Values estimated by a neural network for known or invented materials (not calculations):

* TbRbO$_{2}$ (R-3m), Ti-on-Tb substitution: ML-r²SCAN with HSE06 band edges (remark: further charges may be stable; 4f levels left out) charge-state transition level (0/+) referenced to the VBM 3.69 eV
* Se2TeZn3 (#9), Fe substituting for Zn (FeZn): ML-r²SCAN+rVV10 with HSE06 band edges (remark: further charges may be stable) charge-state transition level (0/+) referenced to the VBM 0.42 eV
* CsInTe2O8 (P2/c), In vacancy: ML-hybrid DFT (HSE06) (remark: further charges may be stable) charge-state transition level (0/+) referenced to the VBM 1.41 eV
* K2S6Sc2Ti (#12), Mn substituting for Ti (MnTi): ML-hybrid DFT (HSE06) (remark: further charges may be stable) charge-state transition level (0/+) referenced to the VBM 0.01 eV